These calculated values have been blurred a little, so none is exact

Task: estimate the approximate HSE06 result for a nearest-neighbor Si_Hf–W_Hf pair in baddeleyite-type hafnium oxide.
Answer: pair binding energy (positive if bound) for neutral defects -0.19 eV